Estimates, from a fitted model

For each compound: ML-estimated fundamental gap [electron volts]; ML-estimated highest phonon frequency [cm⁻¹]; ML-estimated Vickers hardness [GPa]
NiBiBrO2 | 2.3 581 2.6
RbCN5 | 4.7 2602 1.4
SiN (silicon mononitride) | 3.8 997 15
K3LaP1.6As0.4 | 1.2 249 1.6
OsCuPO | 1.0 675 7.3
YAgAs2O7 | 3.6 942 4.7
CeO0.8Te1.2 | 0.80 363 3.3
CdAl0.75In0.25SbSe (R3m, rhombohedral) | 1.3 344 2.4
Li0.08EuScCu0.92S3 (Cmcm, orthorhombic) | 1.7 341 2.8
NdTmO3 | 5.4 615 7.3
CsMg4In5Se12 | 2.2 325 2.0
PbS0.92O0.08 | 0.57 111 0.70
Al3Ag13As4Br3N13 | 1.8 895 3.5
Zn2Te2.25W0.75O8 | 3.8 844 3.9
CuPbCr4S8 | 0.9 401 3.9
Mg2BaAlN3 | 3.0 725 9
MgGeAs2 (magnesium germanium diarsenide) | 1.5 313 5.5
Ga0.72Al0.28Cl3 | 5.8 505 1.0
FeAs2O6 | 2.3 762 7.3
Im-3 Ca0.6Ge0.4Os4P12 | 0.49 514 12
Li2FeO2 | 2.5 683 3.9
Pr2YbNiO6 | 1.8 627 10
Cu0.59Ga0.575Ge0.399Si0.021S2 | 2.5 441 4.6
ZnGeInN3 | 2.1 756 11
FNSn | 2.6 753 9
NiAl2Se2O2 | 1.7 741 5.8
BiAgO2 | 2.1 576 2.3
ClRe3S4 | 1.8 489 3.0
GaWN3 | 2.3 992 10
Co3Cs2GdTe4 | 0.75 253 2.1
CsAlGeS4 | 3.6 522 2.0
BaTe0.95S0.05 | 3.2 123 1.2